A machine-learned model estimated all of the following values to approximate the stated functional; they are not calculations or measurements. Some random noise has been added.

Density functional theory with ML-predicted r2SCAN puts the best-site segregation energy (interface minus semiconductor interior) for the N_Ge substitutional defect at the plane of contact between Ir2Si (Co2Si type) and Ge(111) (remark: an idealized interface) at -1.5 eV.
Evaluating the interfacial segregation energy for an interface between ZrCu5 and Si(111) containing interstitial Hf (remark: an idealized interface) with ML-predicted r2SCAN gives -1.3 eV.
Note on Mg on the Si sublattice at an interface site in the Zn/Si(001) stack (remark: an idealized interface): interface segregation energy (lowest-energy interface site minus semiconductor bulk site) with ML-predicted r2SCAN is -2.9 eV.
The ML-predicted r2SCAN dopant segregation energy (positive if the dopant prefers the semiconductor interior to every interface site) for one In atom in place of a host Si atom at the Si(001) face beneath a layer of amorphous Sc0.8Y0.2O1.5 (remark: an idealized interface; a learned potential made the glass) is -0.24 eV.
At the ML-predicted r2SCAN level, the interface segregation energy for an interface between Pd and Si(001) containing an interstitial Sc atom (remark: an idealized interface) is about -2.75 eV.
When a single Zn atom replacing Si at the interface that SiGe(001) forms with TiGe2 (remark: an idealized interface) is treated with ML-predicted r2SCAN, the solute segregation energy (energy with the dopant at its preferred interface site less that with it in the semiconductor) is about -0.67 eV.
Density functional theory with ML-predicted r2SCAN puts the segregation energy (energy change on moving the dopant from inside the semiconductor to its most stable interface site) for Te substituting for Ge in the interfacial region of V5Si3/Ge(001) (remark: an idealized interface) at -2.6 eV.
